# Surrogate-model predictions for known or invented materials

With ML-hybrid DFT (HSE06), we obtain for orthorhombic Li3CrF6 (lithium chromium fluoride) in Pna21 a net magnetization of 0.21 T.